{"compound": "MnO5ScTi", "space_group": "Pnma, orthorhombic", "system": "neutral V_Mn, Mn-rich chemical potentials", "method": "ML-r²SCAN", "formation energy [eV]": 5.4}
{"compound": "Ba2O5W", "space_group": "Pnma, orthorhombic", "system": "neutral V_W, W-rich chemical potentials", "method": "ML-r²SCAN", "formation energy [eV]": 13.8}
{"compound": "LaMg4", "space_group": "I4/mmm, tetragonal", "system": "neutral V_La, La-rich chemical potentials", "method": "ML-r²SCAN", "formation energy [eV]": 2.6}
{"compound": "W3Mo4Cr", "space_group": "P4/mmm", "system": "neutral Mo vacancy, Mo-rich", "method": "ML-r²SCAN", "formation energy [eV]": 3.1}
{"compound": "LaSn5", "space_group": "P6/mmm", "system": "neutral La vacancy, La-rich", "method": "ML-r²SCAN", "formation energy [eV]": 3.1}
{"compound": "tristrontium silicate (Sr3SiO5)", "space_group": "I4/mcm, tetragonal", "system": "neutral V_Sr, Sr-rich chemical potentials", "method": "ML-r²SCAN", "formation energy [eV]": 7.4}
{"compound": "Cu2SScSe2", "space_group": "Cc, monoclinic", "system": "neutral V_Cu, Cu-rich chemical potentials", "method": "ML-r²SCAN", "formation energy [eV]": 1.0}
{"compound": "CrIr2Ag", "space_group": "Pmma", "system": "neutral Ag vacancy, Ag-rich", "method": "ML-r²SCAN", "formation energy [eV]": 1.0}